## tetragonal In$_7$Zn$_4$Sc$_4$Ca [#83]
ML-r²SCAN results
volume-normalized absorption cross section of a small nanosphere in water (400–700 nm): 14 μm²/μm³